Properties predicted by machine learning for known or invented materials (not simulated directly)

iron nickel germanide Fe3NiGe4 in R3; ML-r²SCAN; bulk modulus B: 123 GPa
single-layer ZrSe2/As (0001); ML-r2SCAN+rVV10 with HSE06 band edges (remark: this method failed a lab check); φ_Bn: 0.23 eV
TaO(NbO4) in Pnma; ML-r2SCAN+rVV10; predicted E_g: 2.91 eV
aluminum titanium oxide Al2TiO4 in P4122, (1 1 0) surface plane; ML-r2SCAN+U; ionization potential: 3.78 eV
RbPH3 in C2/m; ML-r²SCAN; electron band mass: 0.59 mₑ
interface between ScCu and 4H-SiC (0001); ML-r²SCAN; specific interfacial energy: 1.00 J/m2
cesium zinc gallium sulfide CsZn5GaS7 in Pmn21, (1 2 0) surface plane; ML-r2SCAN+rVV10; ionization potential: 5.51 eV
Sr2SnS4 in P21/m; ML-r2SCANh; ε_s: 14.3